crystal & space group & case & method & remark & result \\
\hline
Pu2RhZn8 & P4/mmm, no. 123 & - & ML-DFT-r2SCAN & - & DOS at the Fermi level 0.589 per eV per atom \\
Ba3Ca3Ga6Cu6Sb40 & P4mm & - & ML-r2SCAN+rVV10 & - & rms electron group velocity at EF 5.44 ×10⁵ m/s \\
MnRu & P4/mmm, no. 123 & - & ML-DFT-PBEsol & - & DOS at EF 0.89 per eV per atom \\
ordered Hf0.5Ti0.5Se2 & Pma2, no. 28 & T/K = 300 & ML-r2SCAN+rVV10 & - & lattice thermal conductivity along [001] 0.91 W/mK \\
Ba4Zr3Te5Se5 & C2/c & - & ML-GW (G₀W₀@r2SCAN) & - & predicted minimum vertical gap between the valence and conduction bands 1.22 eV \\
Sc3TaNb6CdRh6 & C2/m, no. 12 & - & ML-DFT-r2SCAN & - & best-axis ρλ 14.6 ×10⁻¹⁶ Ω m² \\
Sr5Al4Co2Cu6 & Cm & - & ML-DFT-r2SCAN & - & energetic preference for ferromagnetism over the lowest-lying alternative ordering -12 meV per magnetic atom \\
HfRh4Ge4 & I4/mmm, no. 139 & - & ML-DFT-r2SCAN & - & transverse speed of sound 2.51 km s⁻¹ \\
K2In2Sb3S & C2, no. 5 & - & ML-r2SCAN + spin-orbit coupling & - & r²SCAN energy gap with spin-orbit interaction 0.67 eV \\
La2Sc2Ge2C & I4/mmm, no. 139 & - & ML-DFT-r2SCAN & - & volume-normalized absorption cross section of a small nanosphere in water (700–1350 nm) 4.72 μm²/μm³ \\
P63mc GaN(11-20) on Cmcm Ta3N5(001) & - & - & ML-r2SCAN+rVV10 & - & minimum atom–atom distance between film and substrate 1.96 Å \\
La6Pr18P6Se7S11 & Cm, no. 8 & - & ML-r2SCAN+rVV10 & - & elastic constant C13 54 GPa \\
SrCdMo2O8 & I-4m2, no. 119 & - & ML-DFT-r2SCAN & - & DOS effective mass md* of the conduction band 1.52 m_0 \\
MoPt6Cu & Fm-3m, no. 225 & - & ML-DFT-r2SCAN & - & L* 87.8 \\
Ba3Te2Bi4 & C2/m, no. 12 & - & ML-r2SCAN+rVV10 & - & DOS at the Fermi level 0.167 per eV per atom \\
Li2Al2TeSe3 & C2, no. 5 & vacancy on the Te sublattice & ML-DD-RSH-CAM & further charges may be stable & (0/-) acceptor level below the conduction band 0.83 eV \\